According to ML-DFT (r2SCAN), Y5Ge3/AlN(000-1) has a specific interface energy γi of 1.57 J/m^2.